# Output of a DFT surrogate for possibly hypothetical materials (not calculations)

Compound, Symmetry, System, Theory, Result
Zn2AsP, "Pca21, no. 29", -, ML-r²SCAN, "isotropic average of the lattice thermal conductivity tensor at 300 K without isotopic disorder (phonon Boltzmann equation, r2SCAN meta-GGA) 2.89 W/mK"
Sr3PtAg, "P21/c, no. 14", (12-1) surface plane, ML-r²SCAN, work function φ 2.66 eV
film of CuBS2(103) [I-42d] on Zn2SnO4(101) [Imma] [spinel (111)], -, -, ML-r2SCAN+rVV10 with HSE06 band edges, band offset VBM(CuBS2) − VBM(Zn2SnO4) 1.02 eV
Sr2Ca2P2O, "I4/mmm, no. 139", -, ML-r2SCAN and r2SCAN+rVV10, electronic contribution to the dielectric constant 6.37
HfTiFe, "Imma, no. 74", "Fe–Hf exchange defect, charge: 0", ML-r²SCAN, defect formation energy E_form of a closely spaced antisite pair 2.11 eV
InGa3Sb4, "P-43m, no. 215", -, ML-r²SCAN, estimated E_gap 0.22 eV
BaIrAl6, P4/mmm, -, ML-GGA-PBEsol, shear modulus 45.0 GPa
Al2Ni3Ru3, "Pm-3m, no. 221", -, ML-r²SCAN, αV/3 at 300 K 9.1 ppm/°C